A fitted model's guesses (not calculations):

With ML-DD-RSH-CAM, we obtain for H at an interstitial site in LiAsF<sub>6</sub> in R-3, #148 (remark: further charges may be stable) a transition level above valence band (+1/0) of 8.80 eV.
With ML-r2SCAN+rVV10, we obtain for Hf<sub>0.59</sub>Si<sub>0.41</sub>O<sub>0.979</sub>N<sub>0.68</sub> glass (remark: a learned potential made the glass) a Young's modulus of 148 GPa.